Formula, Theory, Remark, φBn [eV]
ScCu2Ga on AlAs(110), ML-r²SCAN with HSE06 band edges, this method failed a lab check, 0.61
ScRh3 on BeTe(110), ML-r²SCAN with HSE06 band edges, this method failed a lab check, 1.66